# ML estimates for materials that may not exist (not first-principles results)

Within ML-r²SCAN, orthorhombic Rb2MnTeSe4 in Imma is found to have a bulk modulus of 24.7 GPa.